# Neural-network predictions for possibly hypothetical materials

With ML-DFT (r2SCAN), we obtain for rhombohedral Ca3In9Zn2 in #160 a width of hyperbolic range of 0.000 eV.
Calculations on monoclinic NiGa2Pt4 in #12 with ML-DFT (r2SCAN) yield a colour CIELAB (L*) of 81.3.
Calculations on Pt2Sc6Te in P-62m with ML-DFT (r2SCAN) yield an interband ε2 (5 eV) of 8.9.
Calculations on tetragonal TlGaC4N4 in #88 with ML-r²SCAN shifted to the HSE06 gap yield a refractive index at 589 nm (across c) of 1.77.
With ML-DFT (r2SCAN), we obtain for monoclinic Na3Al(PO4)2 in #12 an electron mass (along c) of 0.50 m_e.
Calculations on trigonal Sr3Zr2VO9 in #164 with ML-r²SCAN+U yield a hydrostatic bulk modulus of 168 GPa.
With ML-r²SCAN+rVV10 with HSE06 band edges, we obtain for Sb(Se) in monoclinic CeSbSe3 in #11 (remark: further charges may be stable) a transition level below conduction band (0/-1) of 1.04 eV.
With ML-DFT (r2SCAN), we obtain for tetragonal Ba2YTe in #129 a states at Fermi level of 0.481 per eV per atom.
Calculations on monoclinic BaCaCrF7 in #14 (temp. 300 K) with ML-r²SCAN+U yield a median speed (heat carriers) of 2.17 km/s.
Calculations on LiGaGe2Si5As2 in P1 with ML-r²SCAN+SOC yield a conduction spin splitting coefficient α of 0.0815 eV Å.
Calculations on NaScSi2O6 in R-3 with ML-PBE0, of the electrons alone, at long wavelengths yield a refractive index of 1.639.
Calculations on Cu vacancy in Ba9Cu2Be4O14 in C2/m (in the growth that favours it most) with ML-r²SCAN with HSE06 band edges (remark: further charges may be stable) yield a formation energy with Fermi level at valence band top (charge +1) of 0.99 eV.
With ML-DFT (r2SCAN), we obtain for Sc5Ir2Ag in Pbam a lowest plasma frequency of 1.88 eV.
Calculations on tetragonal MgIn2Al in #119 with ML-DFT (r2SCAN) yield an interband ε2 (1.25 eV) of 52.9.
With ML-DFT (r2SCAN), we obtain for tetragonal CaHfNbIr2 in #119 a mean sound speed of 2.30 km/s.
With ML-DFT (r2SCAN), we obtain for orthorhombic Sc2Mg3Zr3 in #38 an elastic constant (C66) of 37.7 GPa.
Calculations on trigonal UCu2As2 in #164 with ML-DFT (r2SCAN) yield a density of 9.1 g/cm³.
Calculations on orthorhombic MnNb2Cu7Se8 in #21 with ML-r²SCAN+rVV10 yield a size of the spin polarisation at Fermi level of 89.6 %.
With ML-DFT (r2SCAN), we obtain for neutral V(C) in trigonal ScC3Bi4 in #143 a change of the net moment by a vacancy of 0.000 μB.
Calculations on ZnSr3PdO6 in R-3c with ML-DFT (r2SCAN) yield a r2SCAN gap without the coupling of 2.49 eV.
Calculations on orthorhombic BaNb6 in #63 with ML-DFT (r2SCAN) yield an interband ε2 (1.25 eV) of 33.5.
Calculations on orthorhombic Ca2ZnHfS5 in #36 (temp. 300 K) with ML-DFT (r2SCAN) yield a four phonon percent of heat carrying phonons scattering of 13.0.
Calculations on ZnCdSi2O6 in C2/c with ML-r²SCAN+U yield a predicted gap slope with log volume of -1.77 eV.
With ML-DFT (r2SCAN), we obtain for Sc3PbS in Cmcm a universal anisotropy index of 0.55.
Calculations on Cs3Ni2ZnF9 in P21/c with ML-r²SCAN+SOC yield a conduction spin splitting coefficient α of 0.0000 eV Å.
Calculations on monoclinic Mg5Al6 in #10 with ML-DFT (r2SCAN) yield a Debye temperature of 449 K.
With ML-r²SCAN+rVV10 shifted to the HSE06 gap, we obtain for rhombohedral K2Ca2SbAs in #146 a predicted onset above band gap of 0.149 eV.
Calculations on CaLaCrMoO6 in Pc with ML-r²SCAN+U yield a log moment slope with log volume of 0.35.
Calculations on rhombohedral KRa2Ni2F9 in #160 with ML-r²SCAN+U+rVV10 yield a gap slope with pressure of 0 meV/GPa.
Calculations on BaZrO3F6 in Cmmm with ML-r²SCAN+rVV10 yield a hole density of states mass of 17.7 m_e.
With ML-r²SCAN+rVV10, we obtain for amorphous Si0.69H0.19B0.07O0.05 (mass density 2.322 g cm⁻³) (remark: a learned potential made the glass) a mean bond length of 2.235 Å.
With ML-DFT (r2SCAN), we obtain for SrCoOS in P63mc a vibrational free energy (298 K) of 2 meV/atom.